compound, space group, method, formation energy [eV atom⁻¹]
LiNbO3, "P4mm, #99", ML-r²SCAN+rVV10, -2.73
TbOs2Ge2, "I4/mmm, #139", ML-GGA-PBEsol, -0.41